A fitted model's guesses for possibly hypothetical materials (not calculations)

At the ML-r²SCAN level, PdFeSe2 in Pmmm shows an elastic shear modulus of 15.8 GPa.

At the ML-r2SCAN+rVV10 with HSE06 band edges level, the phosphorene monolayer/In(001) interface (remark: this method failed a lab check) shows an n-type SBH of 0.35 eV.

At the ML-r²SCAN level, a dilute Cu solute in Pt in Fm-3m shows a solution energy E_sol (elemental solute reference) of -0.45 eV.

At the ML-r2SCAN+rVV10 level, a neutral Cu vacancy in BaCu2HfSe4 in I222 (Cu-rich) shows a formation enthalpy of 0.04 eV.

At the ML-r2SCAN+rVV10 with HSE06 band edges level, Ibam SiS2(010) on R-3m NaHoS2(0001) (remark: 4f levels left out) shows an Ev(film) - Ev(substrate) of -3.05 eV.

At the ML-r2SCAN+rVV10 on a learned potential's paths level, Fe migration by the vacancy mechanism in Cu3FeRh4O9 in P1 (charge: 2, path: the easiest) shows a diffusion energy barrier of 1.17 eV.

At the ML-r²SCAN level, the (10-11) surface plane of NiO6Sb2 in P-31m (from the bulk band edges) shows an IP of 8.07 eV.

At the ML-r2SCAN+rVV10 level, magnesium aluminum telluride (MgAl2Te4) in P-42m shows a mh* of 0.80 m_e.